compound	space group	method	absorptive part of the interband relative permittivity at 1 eV
MnPd₃Sn₄Sr₂	P4̄m2, No. 115	ML-r2SCAN	29.0
La2Cu4GaSn3	P-4m2	ML-r2SCAN	18.3